Machine-learning estimates for real and hypothetical materials (not first-principles results):

Ca20Si8Te3S in C2/m was studied in ML-r²SCAN, where its density of states at the Fermi level equals 0.222 per eV per atom.
Mg4CuAu3 in Pmm2 was studied in ML-r²SCAN, where its density of states at the Fermi level equals 0.310 per eV per atom.
TmMn12 in P-6m2 was studied in ML-r²SCAN, where its density of states at the Fermi level equals 0.457 per eV per atom.
Within ML-r²SCAN, Ba4Ca6Ti10Zn15Rh10Au15 in P-1 is found to have a density of states at the Fermi level of 0.527 per eV per atom.
Within ML-r²SCAN, Mg3Ag6Zn in P21/m is found to have a density of states at the Fermi level of 0.266 per eV per atom.
Within ML-r²SCAN, Y2CuSn3 in Cm is found to have a density of states at the Fermi level of 0.518 per eV per atom.
La2NiCu3Se4 in P-4m2 was studied in ML-r²SCAN, where its density of states at the Fermi level equals 0.249 per eV per atom.
Nd2CdGe2 in P4/mbm was studied in ML-r²SCAN, where its density of states at the Fermi level equals 0.340 per eV per atom.
Within ML-r²SCAN, Y2CoIrSi4 in Amm2 is found to have a density of states at the Fermi level of 0.428 per eV per atom.
TiAuSiAs in P4/nmm was studied in ML-r²SCAN, where its density of states at the Fermi level equals 0.307 per eV per atom.
Within ML-r²SCAN, YSnGe in Cmcm is found to have a density of states at the Fermi level of 0.407 per eV per atom.
La3Y3Mg2Cu34Pd10 in P-62m was studied in ML-r²SCAN, where its density of states at the Fermi level equals 0.365 per eV per atom.